Machine-learning estimates, not calculations

beta-Si₃N₄, silver–magnesium defect pair (Ag_Si–Mg_Si) by ML-estimated HSE06 -> association energy (n-type limit, EF = Ec, positive if bound) -2.34 eV
monoclinic ZrO2 [P21/c], Sr on Zr's site next to Ta on Zr's site by surrogate HSE06 (remark: shallow levels aren't counted) -> E(1+/1−) - E_VBM 1.09 eV
zinc-blende InP [F-43m], Lu on In's site next to Zn on In's site by ML-predicted HSE06 -> association energy (neutral pair from neutral constituents, positive if bound) 0.01 eV
h-BN [P6₃/mmc], iodine–vacancy defect pair (I_N–v_B) by ML-predicted HSE06 (remark: shallow levels aren't counted) -> E_CBM - E(1+/1−) 2.48 eV
wurtzite AlN [P63mc], O on N's site next to O on N's site by surrogate HSE06 -> association energy (p-type limit, EF = Ev, positive if bound) -0.59 eV
SiC [F-43m], Ti migration by the interstitial mechanism, 3C, charge 0 by estimated r2SCAN -> migration barrier 2.32 eV
wurtzite BeO [P63mc], Ca on Be's site next to Ge on Be's site by ML-estimated HSE06 -> association energy (Ca_Be⁰ + Ge_Be²⁺ -> (Ca_Be-Ge_Be)²⁺, positive if bound) 0.15 eV
monoclinic HfO₂, sodium–copper defect pair (Na_Hf–Cuᵢ) by ML-estimated HSE06 -> association energy (Na_Hf³⁻ + Cuᵢ¹⁺ -> (Na_Hf-Cuᵢ)²⁻, positive if bound) 1.4 eV
β-Ga₂O₃ [C2/m], lithium–nickel defect pair (Li_Ga–Niᵢ) by estimated HSE06 -> association energy (Li_Ga⁰ + Niᵢ²⁺ -> (Li_Ga-Niᵢ)²⁺, positive if bound) 1.48 eV
diamond-cubic Ge [Fd3̄m], ruthenium diffusing interstitially, charge state +4 by ML-predicted r2SCAN -> migration barrier 1.11 eV
alpha-quartz SiO₂ [P3₂21], boron–carbon defect pair (B_Si–Cᵢ) by ML-HSE06 -> association energy (n-type limit, EF = Ec, positive if bound) -0.95 eV
cubic Y₂O₃, iron–cobalt defect pair (Fe_Y–Coᵢ) by surrogate HSE06 -> association energy (n-type limit, EF = Ec, positive if bound) 0.63 eV
θ-Al₂O₃, manganese–sulfur defect pair (Mn_Al–S_O) by estimated HSE06 (remark: shallow levels aren't counted) -> E_CBM - E(0/1−) 3.04 eV
wurtzite GaN [P6₃mc], rhenium–scandium defect pair (Re_Ga–Sc_Ga) by ML-HSE06 (remark: shallow levels aren't counted) -> E(2+/1+) - E_VBM 1.6 eV
InGaZnO₄ [P2/m], strontium–zirconium defect pair (Sr_In–Zr_In), ordered alloy structure by ML-HSE06 (remark: shallow levels aren't counted) -> E_CBM - E(1+/0) 2.78 eV
bulk 2H-MoS₂ [P6₃/mmc], antimony diffusing interstitially, charge state +3 by surrogate HSE06 -> migration barrier 1.46 eV